{"formula": "Ta5Ru", "sg": "#12", "xc": "ML-DFT-PBEsol", "bulk modulus K [GPa]": 232}
{"formula": "LaSn2", "sg": "#65", "xc": "ML-DFT (r2SCAN)", "bulk modulus K [GPa]": 55}
{"formula": "ScB2C4", "sg": "Ibam", "xc": "ML-DFT-PBEsol", "bulk modulus K [GPa]": 182}
{"formula": "Y10Mg2Al15Zn3", "sg": "#129", "xc": "ML-DFT (r2SCAN)", "bulk modulus K [GPa]": 72}
{"formula": "TePdPt2Se2O2", "sg": "#115", "xc": "ML-DFT (r2SCAN)", "bulk modulus K [GPa]": 74}
{"formula": "Ta3AgSnPdPt", "sg": "#166", "xc": "ML-DFT (r2SCAN)", "bulk modulus K [GPa]": 179}
{"formula": "Nb15AgC16", "sg": "#229", "xc": "ML-DFT (r2SCAN)", "bulk modulus K [GPa]": 300}
{"formula": "TiSc2MgC", "sg": "#123", "xc": "ML-DFT (r2SCAN)", "bulk modulus K [GPa]": 101}
{"formula": "CuBO3", "sg": "#167", "xc": "ML-r2SCAN+U", "bulk modulus K [GPa]": 197}
{"formula": "Ag2Pd3TaS6", "sg": "#69", "xc": "ML-DFT (r2SCAN)", "bulk modulus K [GPa]": 75}
{"formula": "Sc4PtIn2Mo", "sg": "#166", "xc": "ML-DFT (r2SCAN)", "bulk modulus K [GPa]": 101}
{"formula": "FrLaZnTe3", "sg": "Cmcm", "xc": "ML-r2SCAN+rVV10", "bulk modulus K [GPa]": 19.6}
{"formula": "Fe11Ti(PO4)8", "sg": "P1", "xc": "ML-r2SCAN+U", "bulk modulus K [GPa]": 104}
{"formula": "Ba3AsP", "sg": "#65", "xc": "ML-r2SCAN+rVV10", "bulk modulus K [GPa]": 30.7}
{"formula": "NiPt2Zn", "sg": "I4/mmm", "xc": "ML-DFT (r2SCAN)", "bulk modulus K [GPa]": 215}
{"formula": "MnZnCdNi8SeS", "sg": "#164", "xc": "ML-DFT (r2SCAN)", "bulk modulus K [GPa]": 127}
{"formula": "FeCo6In3", "sg": "#30", "xc": "ML-DFT (r2SCAN)", "bulk modulus K [GPa]": 135}
{"formula": "ScRuZn3", "sg": "#221", "xc": "ML-DFT (r2SCAN)", "bulk modulus K [GPa]": 125}
{"formula": "RbCs(OH)2", "sg": "#36", "xc": "ML-r2SCAN+rVV10", "bulk modulus K [GPa]": 24.3}
{"formula": "La4PdAu2Si3HCl", "sg": "#160", "xc": "ML-DFT-PBEsol", "bulk modulus K [GPa]": 80}
{"formula": "CoBi3", "sg": "#14", "xc": "ML-r2SCAN+rVV10", "bulk modulus K [GPa]": 35.2}
{"formula": "Cu2Si2Ag9O14", "sg": "P-1", "xc": "ML-r2SCAN+U", "bulk modulus K [GPa]": 93}
{"formula": "CeAlSi2", "sg": "#164", "xc": "ML-DFT (r2SCAN)", "bulk modulus K [GPa]": 78}
{"formula": "Mg15TaTl3Te3Se16", "sg": "P21/c", "xc": "ML-r2SCAN+rVV10", "bulk modulus K [GPa]": 35.6}
{"formula": "Ca6HfV2In3Ni6", "sg": "Immm", "xc": "ML-DFT (r2SCAN)", "bulk modulus K [GPa]": 62}
{"formula": "Cs3RbGe3Te3As4", "sg": "#15", "xc": "ML-r2SCAN+rVV10", "bulk modulus K [GPa]": 15.5}
{"formula": "Cs2Cd2(SeO4)3", "sg": "#198", "xc": "ML-DFT (r2SCAN)", "bulk modulus K [GPa]": 40.4}
{"formula": "Sc2InBi3", "sg": "#134", "xc": "ML-r2SCAN+rVV10", "bulk modulus K [GPa]": 59}
{"formula": "AcAl2Co3O9", "sg": "#42", "xc": "ML-r2SCAN+U", "bulk modulus K [GPa]": 206}
{"formula": "Na2SrGeS4", "sg": "R3c", "xc": "ML-DFT (r2SCAN)", "bulk modulus K [GPa]": 32.0}
{"formula": "Sr4ZrN5", "sg": "#139", "xc": "ML-DFT (r2SCAN)", "bulk modulus K [GPa]": 84}
{"formula": "NdMn2In", "sg": "Fm-3m", "xc": "ML-DFT (r2SCAN)", "bulk modulus K [GPa]": 62}